crystal  method  remark  result
bilayer of AlTeI  ML-r2SCAN+rVV10  this method failed a lab check  work of separation W_sep 0.187 J/m^2
ReV/HfSiO4 interface  ML-r²SCAN  a learned potential made the glass  work per unit area to separate the interface without relaxation 2.04 J/m^2
hydrogen in nickel at 450 K  ML-r²SCAN  -  Gibbs free energy of grain boundary segregation -0.31 eV
HfO2(100) [Pca21] covered by BeTe(111)B [F-43m]  ML-r2SCAN+rVV10 with HSE06 band edges  -  ΔE_v (BeTe relative to HfO2) 4.02 eV